{"formula": "a-Nd2Ca2O5 gate dielectric on 4H-SiC", "xc": "ML-r2SCAN with hybrid band edges", "remark": "a learned potential made the glass; this method failed a lab check; 4f levels left out", "CBO (barrier for electrons) [eV]": -0.48}
{"formula": "amorphous Nb0.6Ti0.4O2.3 on GaN", "xc": "ML-r2SCAN with hybrid band edges", "remark": "a learned potential made the glass; this method failed a lab check", "CBO (barrier for electrons) [eV]": 0.73}
{"formula": "a-Hf0.9Ca0.1O1.9 gate dielectric on MoSe2 monolayer", "xc": "ML-r2SCAN with hybrid band edges", "remark": "a learned potential made the glass; this method failed a lab check", "CBO (barrier for electrons) [eV]": 2.20}
{"formula": "a-YO0.91N0.39 gate dielectric on SiGe", "xc": "ML-r2SCAN with hybrid band edges", "remark": "a learned potential made the glass; this method failed a lab check", "CBO (barrier for electrons) [eV]": 1.22}
{"formula": "amorphous La0.6Ta0.4O1.9 on Ga2AsSb", "xc": "ML-r2SCAN with hybrid band edges", "remark": "a learned potential made the glass; this method failed a lab check", "CBO (barrier for electrons) [eV]": 2.44}
{"formula": "a-LaPO4 gate dielectric on Ga2AsP", "xc": "ML-r2SCAN with hybrid band edges", "remark": "a learned potential made the glass; this method failed a lab check", "CBO (barrier for electrons) [eV]": 2.92}
{"formula": "amorphous Sc0.6In0.4O1.5 on 4H-SiC", "xc": "ML-r2SCAN with hybrid band edges", "remark": "a learned potential made the glass; this method failed a lab check", "CBO (barrier for electrons) [eV]": -0.91}
{"formula": "amorphous Ge0.9Sc0.1O1.95 on Si", "xc": "ML-r2SCAN with hybrid band edges", "remark": "a learned potential made the glass; this method failed a lab check", "CBO (barrier for electrons) [eV]": 0.65}
{"formula": "a-Si0.8Sm0.2O1.38N0.35 gate dielectric on MoTe2 monolayer", "xc": "ML-r2SCAN with hybrid band edges", "remark": "a learned potential made the glass; this method failed a lab check; 4f levels left out", "CBO (barrier for electrons) [eV]": 2.00}
{"formula": "a-Er0.7Hf0.3O1.65 gate dielectric on 4H-SiC", "xc": "ML-r2SCAN with hybrid band edges", "remark": "a learned potential made the glass; this method failed a lab check; 4f levels left out", "CBO (barrier for electrons) [eV]": 0.25}
{"formula": "a-Y0.8Hf0.2O0.97N0.42 gate dielectric on GaN", "xc": "ML-r2SCAN with hybrid band edges", "remark": "a learned potential made the glass; this method failed a lab check", "CBO (barrier for electrons) [eV]": 1.00}
{"formula": "a-Al0.6Ta0.4O1.38N0.35 gate dielectric on MoTe2 monolayer", "xc": "ML-r2SCAN with hybrid band edges", "remark": "a learned potential made the glass; this method failed a lab check", "CBO (barrier for electrons) [eV]": 0.78}